Within ML-evGW0, CsAs (P2_1/c) is found to have a predicted band gap of 1.71 eV. Sc5ZnCo7Pt (P-6m2) was studied in ML-HSE, where its predicted band gap equals 0.00 eV. RbK2FrI4 (P2/m) was studied in ML-HSE, where its predicted band gap equals 4.76 eV. SrZn2MoN4 (Pc) was studied in ML-HSE, where its predicted band gap equals 2.94 eV. HgAsP (I2_12_12_1) was studied in ML-HSE, where its predicted band gap equals 0.42 eV. calcium orthovanadate (Ca3V2O8) (R-3m) was studied in ML-HSE, where its predicted band gap equals 5.09 eV. Sr3ZnCoO6 (C2/c) was studied in ML-HSE, where its predicted band gap equals 2.91 eV. Rb15Sm5Sb6As4 (I-4) was studied in ML-HSE (remark: 4f levels left out), where its predicted band gap equals 1.22 eV. Within ML-HSE06 with spin-orbit coupling, Ba2MnZn4Se4S3 (P2_1/c) is found to have a predicted band gap of 2.78 eV. BiCuSe2 (P3m1) was studied in ML-HSE06 with spin-orbit coupling, where its predicted band gap equals 0.68 eV. Na2Tm3Al6RhO16 (P3m1) was studied in ML-HSE (remark: 4f levels left out), where its predicted band gap equals 4.18 eV. Within ML-HSE, CPN3 (C2) is found to have a predicted band gap of 3.74 eV.